{"formula": "a-La0.84B0.13Zr0.03O1.515", "xc": "ML-DFT (r2SCAN)", "remark": "a learned potential made the glass", "static dielectric constant": 24.7}
{"formula": "amorphous Al72Hf28 oxynitride with 47% N", "xc": "ML-DFT (r2SCAN)", "remark": "a learned potential made the glass", "static dielectric constant": 13.4}
{"formula": "amorphous B41In33P26 oxide", "xc": "ML-DFT (r2SCAN)", "remark": "a learned potential made the glass", "static dielectric constant": 7.44}
{"formula": "amorphous La67Ta19Bi14 oxide", "xc": "ML-DFT (r2SCAN)", "remark": "a learned potential made the glass", "static dielectric constant": 24.9}
{"formula": "a-ZrMgTiOxNy (Zr:Mg:Ti = 74:15:11, O:N = 68:32)", "xc": "ML-DFT (r2SCAN)", "remark": "a learned potential made the glass", "static dielectric constant": 26.3}
{"formula": "amorphous Pb50Ni50 oxide", "xc": "ML-DFT (r2SCAN)", "remark": "a learned potential made the glass", "static dielectric constant": 17.5}
{"formula": "amorphous Ge52Si22H21N5 at 1.934 g/cm³", "xc": "ML-DFT (r2SCAN)", "remark": "a learned potential made the glass", "static dielectric constant": 15.1}
{"formula": "a-In0.5Sn0.46Ge0.04O1.75", "xc": "ML-DFT (r2SCAN)", "remark": "a learned potential made the glass", "static dielectric constant": 15.3}
{"formula": "a-Ga0.39Sn0.25In0.2Zn0.16O1.545", "xc": "ML-DFT (r2SCAN)", "remark": "a learned potential made the glass", "static dielectric constant": 13.8}
{"formula": "a-Si0.37B0.27La0.23P0.13O1.815", "xc": "ML-DFT (r2SCAN)", "remark": "a learned potential made the glass", "static dielectric constant": 7.8}
{"formula": "a-Hf0.83Y0.17O1.915", "xc": "ML-DFT (r2SCAN)", "remark": "a learned potential made the glass", "static dielectric constant": 19.3}
{"formula": "amorphous Mg36Pb35Si29 oxide", "xc": "ML-DFT (r2SCAN)", "remark": "a learned potential made the glass", "static dielectric constant": 12.3}
{"formula": "amorphous Pd51Te49 oxide", "xc": "ML-DFT (r2SCAN)", "remark": "a learned potential made the glass", "static dielectric constant": 19.1}
{"formula": "a-SiSrOxNy (Si:Sr = 84:16, O:N = 65:35)", "xc": "ML-DFT (r2SCAN)", "remark": "a learned potential made the glass", "static dielectric constant": 7.22}
{"formula": "a-Zn0.62Ga0.23W0.15O1.415", "xc": "ML-DFT (r2SCAN)", "remark": "a learned potential made the glass", "static dielectric constant": 13.0}
{"formula": "a-Ga0.44Ta0.38Ti0.18O1.97", "xc": "ML-DFT (r2SCAN)", "remark": "a learned potential made the glass", "static dielectric constant": 15.4}
{"formula": "amorphous Ge53Si8Te39", "xc": "ML-DFT (r2SCAN)", "remark": "a learned potential made the glass", "static dielectric constant": 24.0}
{"formula": "amorphous Hf83La10Ir7 oxide", "xc": "ML-DFT (r2SCAN)", "remark": "a learned potential made the glass", "static dielectric constant": 19.7}
{"formula": "a-In0.51Sn0.4Zr0.09O1.745", "xc": "ML-DFT (r2SCAN)", "remark": "a learned potential made the glass", "static dielectric constant": 16.2}
{"formula": "a-Sn0.14Te0.32Se0.54", "xc": "ML-DFT (r2SCAN)", "remark": "a learned potential made the glass", "static dielectric constant": 18.4}
{"formula": "a-Hf0.48Si0.31Al0.21O1.895", "xc": "ML-DFT (r2SCAN)", "remark": "a learned potential made the glass", "static dielectric constant": 10.9}
{"formula": "a-Ge0.31Si0.08Se0.32S0.29", "xc": "ML-DFT (r2SCAN)", "remark": "a learned potential made the glass", "static dielectric constant": 10.5}
{"formula": "amorphous Ni46Co41Si13 oxide", "xc": "ML-DFT (r2SCAN)", "remark": "a learned potential made the glass", "static dielectric constant": 11.2}
{"formula": "a-SiBaOxNy (Si:Ba = 80:20, O:N = 82:18)", "xc": "ML-DFT (r2SCAN)", "remark": "a learned potential made the glass", "static dielectric constant": 7.36}
{"formula": "a-In0.06Ta0.06Te0.09Se0.79", "xc": "ML-DFT (r2SCAN)", "remark": "a learned potential made the glass", "static dielectric constant": 14.1}
{"formula": "Hf0.49Fe0.42C0.09 metallic glass (density 2.551 g/cm³)", "xc": "ML-DFT (r2SCAN)", "remark": "a learned potential made the glass", "static dielectric constant": 16.9}
{"formula": "amorphous Si41La29Ca18Zn12 oxynitride with 28% N", "xc": "ML-DFT (r2SCAN)", "remark": "a learned potential made the glass", "static dielectric constant": 15.1}
{"formula": "a-Ta0.65Ti0.35O2.325", "xc": "ML-DFT (r2SCAN)", "remark": "a learned potential made the glass", "static dielectric constant": 22.1}
{"formula": "a-Zn0.5W0.24Ge0.2Si0.06O1.74", "xc": "ML-DFT (r2SCAN)", "remark": "a learned potential made the glass", "static dielectric constant": 10.5}
{"formula": "a-Ge0.17Si0.27Te0.52Se0.04", "xc": "ML-DFT (r2SCAN)", "remark": "a learned potential made the glass", "static dielectric constant": 13.5}
{"formula": "amorphous Hf43Ta38Ti19 oxide", "xc": "ML-DFT (r2SCAN)", "remark": "a learned potential made the glass", "static dielectric constant": 20.0}
{"formula": "amorphous Ge40Zn25Ga20Al15 oxide", "xc": "ML-DFT (r2SCAN)", "remark": "a learned potential made the glass", "static dielectric constant": 9.8}